ML-DFT-r2SCAN predicts that W5Si3 on Si(111), with segregated Zn has a specific interface energy γi of 1.36 J m-2. ML-r2SCAN+U predicts that monoclinic CaLuCoO4 in C2 has an electron effective mass of 2.53 m₀. ML-DFT-r2SCAN predicts that hexagonal Hf3Ni2Au3 in P-62m has a formation enthalpy of -0.54 eV atom⁻¹. ML-B3LYP predicts that triclinic Pb7CaZr8O24 in P1 (remark: without LO-TO splitting) has an ω_max(Γ) of 789 cm-1.